Crystal; Symmetry; Case; Method; Antisite pair formation energy (nearby sites) [eV]
Ti2Rh4Zn3; C2/m, monoclinic; paired Rh-on-Zn and Zn-on-Rh antisites, charge: 0; ML-DFT-r2SCAN; 0.51
ScPd2Ge; Fm-3m, cubic; paired Pd-on-Sc and Sc-on-Pd antisites, charge: 0; ML-DFT-r2SCAN; 1.25
Sm4Ag3Co2; P2/m, monoclinic; paired Ag-on-Sm and Sm-on-Ag antisites, charge: 0; ML-DFT-r2SCAN; 1.35
Mo4As3; C2/m, monoclinic; paired As-on-Mo and Mo-on-As antisites, charge: 0; ML-DFT-r2SCAN; 4.06
MgIr2S4; Fd-3m, cubic; paired Mg-on-Ir and Ir-on-Mg antisites, charge: 0; ML-r2SCAN+rVV10; 1.61
Mn2Ga5; P4/mbm, tetragonal; paired Ga-on-Mn and Mn-on-Ga antisites, charge: 0; ML-DFT-r2SCAN; 1.55
dicobalt silicide (Co2Si); P-3m1, trigonal; paired Co-on-Si and Si-on-Co antisites, charge: 0; ML-DFT-r2SCAN; 1.49
Cd3ZnSe4; I-42m; Cd and Zn on each other's sites, charge: 0; ML-r2SCAN+rVV10; 0.02
LiPdSn; P4/nmm, tetragonal; paired Pd-on-Li and Li-on-Pd antisites, charge: 0; ML-DFT-r2SCAN; 0.97
Ni3Ge; Pm-3m, cubic; paired Ni-on-Ge and Ge-on-Ni antisites, charge: 0; ML-DFT-r2SCAN; 1.59
AsHF4; P21/c; F and H on each other's sites, charge: 0; ML-r2SCAN+rVV10; 0.48
YLiGe; P-6m2, hexagonal; paired Li-on-Ge and Ge-on-Li antisites, charge: 0; ML-DFT-r2SCAN; 2.21